{"compound": "Ni₂Si contact to GaN(0001)", "method": "ML-r²SCAN", "specific interface energy γi [J m-2]": 1.96}
{"compound": "La4Zr3O12", "space_group": "P1", "system": "N on O's site", "method": "ML-r2SCAN with HSE06 band edges", "remark": "further charges may be stable", "(−/0) defect level above the top of the valence band [eV]": 2.02}
{"compound": "Cs₃In₄Ag₉Cl₂₄ (101̄1) surface", "space_group": "P3̄1c", "system": "from the bulk band edges", "method": "ML-HSE06", "ionization energy [eV]": 6.99}
{"compound": "amorphous Pb45Y26Zr16Pd13 oxide", "method": "ML-r2SCAN+rVV10", "remark": "a learned potential made the glass", "mass density [g/cm3]": 6.84}